Properties predicted by machine learning for known or invented materials (not simulated directly).

Q: What does ML-DFT (r2SCAN) give for Co2(SO3)3 (P63/m) (at 300 K)?
A: The isotopically pure lattice thermal conductivity is 2.6 W/(m K).

Task: estimate the ML-r2SCAN+rVV10 result for amorphous Sb34Si20Bi46 (remark: a learned potential made the glass).
Answer: formation energy per atom (E_form) 0.1 eV atom⁻¹

Task: estimate the ML-r2SCAN+U result for the (100) surface of Sr2ScHO3 (P4/nmm) (from the bulk band edges).
Answer: ionization energy 4.2 eV

Task: estimate the ML-HSE06+SOC result for Si1−xGex (x = 0.9375)/AlxGa1−xP (x = 0.8125) (substrate: GaP(001)) (remark: this method failed a lab check).
Answer: conduction band offset of Al0.8125Ga0.1875P with respect to Si0.0625Ge0.9375 -0.3 eV